Machine-learning estimates, not calculations

crystal	symmetry	system	functional	result
CuAu-I ordered InGaAs2	P-4m2	Lu on Ga's site next to Y on Ga's site, an ordered alloy	ML-estimated DFT-HSE06	pair binding energy (n-type limit, E_F = E_c, positive if bound) -0.08 eV
α-quartz silicon dioxide	P3₂21, No. 154	Y_Si-Fᵢ complex	surrogate DFT-HSE06	pair binding energy (E_F = E_v + E_g/2, positive if bound) -0.19 eV
boron nitride	F4̄3m, No. 216	complex formed by substitutional silicon on the boron site and vanadium at an interstitial site	estimated DFT-HSE06	pair binding energy (neutral pair from neutral constituents, positive if bound) 2.81 eV
ZrSiO4	I41/amd	La on Si's site next to Mg on Si's site	ML-predicted DFT-HSE06	pair binding energy ((La_Si–Mg_Si) (q = -2) formed from La_Si (q = -1) + Mg_Si (q = -1), positive if bound) 0.34 eV
bixbyite In2O3	Ia-3	Li on In's site next to S on O's site	ML-estimated DFT-HSE06	pair binding energy ((Li_In–S_O) (q = +2) formed from Li_In (q = 0) + S_O (q = +2), positive if bound) 4.22 eV
monoclinic hafnium dioxide	-	P_Hf-Oᵢ complex	ML-predicted DFT-HSE06	pair binding energy ((P_Hf–Oᵢ) (q = -3) formed from P_Hf (q = -1) + Oᵢ (q = -2), positive if bound) 0.47 eV
zinc-blende SiGe	F4̄3m, No. 216	B_Si-N_Ge complex, alloy in an ordered configuration	estimated DFT-HSE06	pair binding energy ((B_Si–N_Ge) (q = 0) formed from B_Si (q = -1) + N_Ge (q = +1), positive if bound) 0.37 eV
gallium(III) nitride	-	Al_Ga-Si_N complex	estimated DFT-HSE06	pair binding energy ((Al_Ga–Si_N) (q = 0) formed from Al_Ga (q = 0) + Si_N (q = 0), positive if bound) -0.16 eV
magnesia	-	V_Mg-Beᵢ complex	estimated DFT-HSE06	pair binding energy (E_F = E_v + E_g/2, positive if bound) 3.72 eV
diamond cubic Si	Fd-3m	As on Si's site next to interstitial vanadium (V, which isn't a vacancy)	estimated DFT-HSE06	pair binding energy ((As_Si–vanadiumᵢ) (q = +1) formed from As_Si (q = +1) + vanadiumᵢ (q = 0), positive if bound) 0.16 eV
hafnium zirconate	Pc, No. 7	W_Zr-V_Zr complex, alloy in an ordered configuration	ML-predicted DFT-HSE06	pair binding energy ((W_Zr–V_Zr) (q = -2) formed from W_Zr (q = +2) + V_Zr (q = -4), positive if bound) 1.81 eV
zinc(II) oxide	-	C_Zn-Hf_Zn complex	ML-DFT-HSE06	pair binding energy ((C_Zn–Hf_Zn) (q = +1) formed from C_Zn (q = 0) + Hf_Zn (q = +2) + e⁻, positive if bound) 1.1 eV
A-type lanthanum(III) oxide	-	Ga_O-N_O complex	ML-predicted DFT-HSE06	pair binding energy ((Ga_O–N_O) (q = -1) formed from Ga_O (q = 0) + N_O (q = -1), positive if bound) 0.92 eV
sapphire (aluminium oxide)	-	Cu_Al-Feᵢ complex	estimated DFT-HSE06	pair binding energy ((Cu_Al–Feᵢ) (q = -1) formed from Cu_Al (q = -2) + Feᵢ (q = +1), positive if bound) 1.61 eV
anatase titania	-	F_O-Mnᵢ complex	surrogate DFT-HSE06	pair binding energy ((F_O–Mnᵢ) (q = +1) formed from F_O (q = +1) + Mnᵢ (q = 0), positive if bound) 0.02 eV
cubic boron monoarsenide	-	complex formed by substitutional silicon on the arsenic site and vanadium at an interstitial site	estimated DFT-HSE06	pair binding energy ((Si_As–vanadiumᵢ) (q = 0) formed from Si_As (q = -1) + vanadiumᵢ (q = +1), positive if bound) 0.85 eV
fluorite calcium difluoride	-	Ga_Ca-Sn_Ca complex	ML-DFT-HSE06	pair binding energy ((Ga_Ca–Sn_Ca) (q = +1) formed from Ga_Ca (q = +1) + Sn_Ca (q = 0), positive if bound) 0.45 eV
C	Fd-3m	Sn on C's site next to interstitial Cu	ML-predicted DFT-HSE06	pair binding energy ((Sn_C–Cuᵢ) (q = 0) formed from Sn_C (q = 0) + Cuᵢ (q = 0), positive if bound) 0.05 eV
2H-WSe2	P63/mmc	Li on W's site next to Sn on W's site	surrogate DFT-HSE06	pair binding energy (p-type limit, E_F = E_v, positive if bound) 0.85 eV
indium gallium zinc oxide	P2/m, No. 10	Sb_Ga-Si_Ga complex, alloy in an ordered configuration	ML-DFT-HSE06	pair binding energy (neutral pair from neutral constituents, positive if bound) -0.5 eV
monoclinic zirconium oxide	-	Ba_Zr-F_O complex	estimated DFT-HSE06	pair binding energy ((Ba_Zr–F_O) (q = +2) formed from Ba_Zr (q = +1) + F_O (q = +1), positive if bound) 0.42 eV
gallium(III) arsenide	-	Ge_Ga-Hᵢ complex	ML-predicted DFT-HSE06	pair binding energy (neutral pair from neutral constituents, positive if bound) 1.63 eV
β-gallia	C2/m, No. 12	Be_Ga-Sc_Ga complex	surrogate DFT-HSE06	pair binding energy ((Be_Ga–Sc_Ga) (q = -1) formed from Be_Ga (q = -1) + Sc_Ga (q = 0), positive if bound) 0.11 eV
2H-tungsten disulphide	-	Ta_W-Te_S complex	estimated DFT-HSE06	pair binding energy (neutral pair from neutral constituents, positive if bound) -0.05 eV